Estimates, from a fitted model

For each compound: ML-estimated lattice constant a [Å]; ML-estimated formation enthalpy [eV per atom]; ML-estimated indentation hardness [HV]; ML-estimated bulk modulus [GPa]; ML-estimated shear modulus [GPa]
P4mm KTi2GaO6 5.372 -2.87 776 117 62
Fm-3m Sr2CrMnO6 6.86 -2.61 1134 158 80
P63/mmc Nb2Bi0.39S0.61C 3.360 -0.73 565 178 87
I4/mmm Rh3S 5.767 -0.22 404 200 67
P63/mcm Zr0.4La4.6Ge3Cr 8.80 -0.71 370 59 29.1
R32 ScAl3B4S12 12.40 -1.02 380 55 25.3
P-62c HfPtGa 7.43 -0.98 732 179 79
P4/nmm K0.04Na0.96ZnBi 4.607 -0.30 109 29.3 12.7
Pn-3 PrTl5Fe2N12O24 10.27 -0.64 184 37.7 15.1
Fd-3m YbFe2Zn19.5Mg0.5 12.85 -0.13 483 91 44.9
I4/mmm Hf2Te 3.599 -0.66 326 75 41.3
Fd-3m RbMgGaF6 9.32 -3.33 355 59 33.1
I41md CeAlSi0.8Ge0.2 4.341 -0.69 483 86 56
P63/mcm Zr4.3Sn3Ti0.7 8.57 -0.70 625 106 61
P63/mmc YTlS2 3.976 -1.70 185 48.1 26.5
Fm-3m MgSnF6 7.61 -3.16 327 58 40.7
I41/acd CaMg2V2O8 9.26 -2.88 715 100 54
Fm-3m AlCr0.46Fe0.54Co2 5.614 -0.30 703 195 89
P6/mmm NdB2Zn3 4.791 -0.39 833 112 73
R-3m YbKO2 3.490 -3.01 508 91 49.3
P4/nmm Ho2Ga9CoP2 4.902 -0.54 396 88 46.0
P213 MnSi0.99Ge0.01 4.743 -0.35 1184 167 102
P63/mmc Te3Pd 5.582 -0.26 199 60 24.2
R-3c GdAg3As7 8.13 -0.29 309 70 31.6